Within ML-r2SCAN meta-GGA, Hf4Nb5In2 in C2/m is found to have a volume-specific absorption cross-section σ_abs/V of a small sphere in H₂O (400–700 nm) of 13.6 μm²/μm³.
Within ML-r2SCAN meta-GGA, Sc9Ge5PPt3Rh3 in I4/m is found to have a volume-specific absorption cross-section σ_abs/V of a small sphere in H₂O (400–700 nm) of 13.7 μm²/μm³.
NiGa2Sb3 in P21/m was studied in ML-r2SCAN+rVV10, where its volume-specific absorption cross-section σ_abs/V of a small sphere in H₂O (400–700 nm) equals 11.1 μm²/μm³.
Within ML-r2SCAN meta-GGA, Ti2Pd3IrMg4 in P-4m2 is found to have a volume-specific absorption cross-section σ_abs/V of a small sphere in H₂O (400–700 nm) of 16.7 μm²/μm³.